Q: What does an ML model of a dielectric-dependent hybrid + SOC give for PbSn0.25Zr0.75O3/LaYO3, pseudomorphic on PbTiO3(001) (remark: this method failed a lab check)?
A: The valence-band offset (PbZr0.75Sn0.25O3 minus LaYO3) is 0.62 eV.

Q: What does an ML model of a dielectric-dependent hybrid + SOC give for LaInO3/PbSnO3, pseudomorphic on BaTiO3(001) (remark: this method failed a lab check)?
A: The valence-band offset (LaInO3 minus PbSnO3) is -0.31 eV.

Q: What does an ML model of a dielectric-dependent hybrid + SOC give for K0.5Ag0.5Ta0.5Nb0.5O3/KTaO3, pseudomorphic on AgNbO3(001) (remark: this method failed a lab check)?
A: The valence-band offset (K0.5Ag0.5Ta0.5Nb0.5O3 minus KTaO3) is 0.50 eV.

Q: What does an ML model of a dielectric-dependent hybrid + SOC give for KTaO3/Ca0.5Pb0.5Hf0.25Ge0.75O3 on La0.5Y0.5LuO3(001) (remark: this method failed a lab check)?
A: The valence-band offset (KTaO3 minus Ca0.5Pb0.5Hf0.25Ge0.75O3) is -0.71 eV.

Q: What does an ML model of a dielectric-dependent hybrid + SOC give for β-In0.25Al0.75GaO3/β-Ga1.25Al0.75O3, pseudomorphic on β-Al0.25Ga1.75O3(010) (remark: this method failed a lab check)?
A: The valence-band offset (β-Al0.75In0.25GaO3 minus β-Al0.75Ga1.25O3) is 0.00 eV.

Task: estimate the ML model of a dielectric-dependent hybrid + SOC result for Pb0.5Ba0.5HfO3/CaSnO3, pseudomorphic on Sr0.5Pb0.5Zr0.75Ge0.25O3(001) (remark: this method failed a lab check).
Answer: valence-band offset (Ba0.5Pb0.5HfO3 minus CaSnO3) 1.15 eV

Task: estimate the ML model of a dielectric-dependent hybrid + SOC result for Ca0.5Sr0.5TiO3/PbSnO3, pseudomorphic on BaTiO3(001) (remark: this method failed a lab check).
Answer: valence-band offset (Sr0.5Ca0.5TiO3 minus PbSnO3) -0.31 eV

Q: What does an ML model of a dielectric-dependent hybrid + SOC give for CaHfO3/Ca0.5Pb0.5HfO3 on KSbO3(001) (remark: this method failed a lab check)?
A: The valence-band offset (CaHfO3 minus Ca0.5Pb0.5HfO3) is -1.43 eV.

Q: What does an ML model of a dielectric-dependent hybrid + SOC give for CaZrO3/K0.5Ag0.5Nb0.75Sb0.25O3 on PrScO3(001) (remark: this method failed a lab check)?
A: The valence-band offset (CaZrO3 minus K0.5Ag0.5Nb0.75Sb0.25O3) is -0.60 eV.

Q: What does an ML model of a dielectric-dependent hybrid + SOC give for SrTiO3/Sr0.5Ba0.5TiO3, pseudomorphic on SrSnO3(001) (remark: this method failed a lab check)?
A: The valence-band offset (SrTiO3 minus Ba0.5Sr0.5TiO3) is 0.05 eV.

Task: estimate the ML model of a dielectric-dependent hybrid + SOC result for β-Al1.25In0.5Ga0.25O3/β-Ga2O3 on β-Al0.5Ga1.5O3(−201) (remark: this method failed a lab check).
Answer: valence-band offset (β-Al1.25In0.5Ga0.25O3 minus β-Ga2O3) 0.15 eV

Q: What does an ML model of a dielectric-dependent hybrid + SOC give for NaSb0.75Ta0.25O3/AgSbO3, pseudomorphic on LSAT(001) (remark: this method failed a lab check)?
A: The valence-band offset (NaTa0.25Sb0.75O3 minus AgSbO3) is -1.46 eV.